Estimated by a model fitted to DFT

ML-predicted HSE06 gives Al migration by the interstitial mechanism in ZnTe (space group F-43m) (zinc-blende, charge 0) a hopping barrier for long-range diffusion of 1.03 eV. estimated r2SCAN gives the +2 state of interstitial Cr in Ga2O3 (β-phase) an activation energy for migration of 0.81 eV. ML-estimated r2SCAN gives diffusing Be interstitials in the 0 charge state in Si2N2O (orthorhombic) a hopping barrier for long-range diffusion of 1.27 eV. surrogate HSE06 predicts that interstitial Pd diffusion in ZrSiO4 (space group I41/amd) (zircon-type, charge +2) has a kinetic barrier to long-range diffusion of 0.88 eV. estimated r2SCAN predicts that Sr hopping via vacancies in SiC (space group P63mc) (4H, on C's site, paired with a vacancy of C, charge -4) has a migration enthalpy of 4.28 eV. estimated r2SCAN gives I_O–V_O pair with charge +3 in anatase TiO2 a migration barrier of 2.25 eV. estimated HSE06 gives B_int^+1 in bulk 2H-WSe2 a migration barrier of 1.16 eV. ML-HSE06 predicts that C_O–V_O pair with charge -2 in ZrO2 (space group P21/c) (monoclinic) has an energy barrier for diffusion (excluding formation) of 3.07 eV. ML-predicted r2SCAN gives Lu substituting N and migrating via a N vacancy in TiN (space group Fm-3m) (rock-salt) a hopping barrier for long-range diffusion of 4.27 eV. ML-predicted r2SCAN predicts that the +3 state of interstitially diffusing Re in zinc-blende ZnSe has an activation energy for migration of 1.21 eV. surrogate r2SCAN predicts that H_Si–V_Si pair [-1] in Si (space group Fd-3m) (diamond-cubic) has a migration barrier of 1.8 eV. ML-estimated HSE06 predicts that interstitial Ru diffusion in InP (space group F-43m) (zinc-blende, charge +4) has a migration energy of 2.02 eV.